Neither calculated nor measured, every value below is a machine-learned model's estimate of what the named method would find. Some random noise has been added.

Here the relaxed separation energy per unit area for an overlayer of Co(0001) on BaO(001) with Zr at an areal density of 3.9 nm^-2 at the buried interface (remark: this method failed a lab check: a work of adhesion's change between two substrates) is given by ML-r²SCAN+rVV10 as 1.5 J m-2.
With ML-r2SCAN, the bulk-to-interface transfer energy (dopant energy at the best interface site minus that in the semiconductor) for the Hf2Si/Ge(001) heterointerface hosting the Sn_Ge substitutional defect (remark: an idealized interface) is 0.1 eV.
In the case of the V(110)/NiSi2(110) boundary decorated with O impurities at 7.3e14 cm⁻² (remark: not checked against measurements), the relaxed separation work (lower of the values for leaving the impurity on the film or on the substrate) from ML-r2SCAN is about 1.2 J m-2.
For the interface segregation energy (lowest-energy interface site minus semiconductor bulk site) for interstitial Ag at the interface that Si(110) forms with Cd (remark: an idealized interface), the ML-r2SCAN value is -2.14 eV.
For Zr on Si's site next to interstitial Zr in zinc-blende SiGe (F-43m, an ordered alloy), the association energy for neutral pair from neutral constituents (positive if bound) expected from ML-HSE06 is 1.59 eV.
ML-r²SCAN+rVV10 | NiAl(110) deposited over Cl impurities at 4.1e14 cm⁻² on BeAl2O4(100) (remark: this method failed a lab check: a work of adhesion's change between two substrates) | relaxed interfacial work of separation | 0.6 J m-2
This section concerns the C_Si substitutional defect at the boundary between Si(001) and a film of a-Zr0.9Al0.1O1.95 (remark: an idealized interface; a learned potential made the glass), whose segregation energy (energy change on moving the dopant from inside the semiconductor to its most stable interface site) in ML-r2SCAN is -1.4 eV.
Within ML-HSE06, the binding energy (positive means attraction) for neutral pair from neutral constituents for a defect pair of Ga incorporated on the W sublattice and Be incorporated on the W sublattice in tungstenite (tungsten(IV) sulfide) (P6₃/mmc) comes to 1.1 eV.
